AgCd7DyCaTe18 (I222)
functional: ML-HSE06 hybrid DFT
remark: 4f levels left out
estimated electronic band gap: 1.07 eV

Sr3ZrIrO7 (P2), O vacancy
functional: ML-r²SCAN with HSE06 band edges
remark: further charges may be stable
donor level (+1/0) above E_v: 0.92 eV

ordered Hg0.25Cd0.75Se (Pmn21), Se on the Hg site
functional: ML-r²SCAN+rVV10 with HSE06 band edges
remark: further charges may be stable
donor level (+1/0) above E_v: 0.32 eV

CuMo8At4H8I (C2)
functional: ML-HSE06 hybrid DFT
estimated electronic band gap: 1.29 eV